Estimated by a model fitted to DFT

formula; theory; remark; ideal work of separation [J/m2]
rhombohedral Bi2Te3(0001) on top of tetragonal BiOF(001); ML-estimated r2SCAN+rVV10; -; 0.28
orthorhombic K2PtS2(001) on top of wurtzite CuI(10-10); ML-estimated r2SCAN+rVV10; -; 0.37
trirutile MgSb2O6(100) on top of tetragonal PbClF(001); ML-estimated r2SCAN+rVV10; -; 0.32
hexagonal Nb3Te4(10-10) on top of cubic ZnSe(100); ML-estimated r2SCAN+rVV10; this method failed a lab check: work of separation; 0.77
cubic Ti2C(100) on top of tetragonal PbTiO3(210); ML-estimated r2SCAN+rVV10; this method failed a lab check: work of separation; 3.48
orthorhombic SrSn(010) on top of cubic FeNi3(111); ML-estimated r2SCAN+rVV10; -; 1.8
cubic MgAg(110) on top of zircon-type HfSiO4(101); ML-estimated r2SCAN+rVV10; this method failed a lab check: work of separation; 1.65
cubic Ir(111) on top of cubic ScPt(110); ML-estimated r2SCAN+rVV10; -; 4.12
chalcopyrite CaGeN2(001) on top of orthorhombic Bi2GeO5(110); ML-estimated r2SCAN+rVV10; -; 1.66
rutile RuO2(100) on top of monoclinic Pb2O3(100); ML-estimated r2SCAN+rVV10; this method failed a lab check: work of separation; 1.1
CoAl(110) deposited on BaWO4(001); ML-estimated r2SCAN+rVV10; this method failed a lab check: a work of adhesion's change between two substrates; 0.54
orthorhombic Sr2PdO3(001) on top of hexagonal CdS(0001)A; ML-estimated r2SCAN+rVV10; -; 0.85